According to ML-r²SCAN, Hf4Zr3Sc3B12 (P-1) has a Young's modulus of 353 GPa.

At the ML-r²SCAN level, InAgCr2O8 (I-4m2) shows a transverse sound speed of 2.41 km/s.

According to ML-r²SCAN, hexagonal ThPd2 (No. 191) has a zero point energy of 18.2 meV/atom.

At the ML-r²SCAN level, monoclinic Li2Nb8O21 (No. 12) shows a strongest infrared line of 438 cm-1.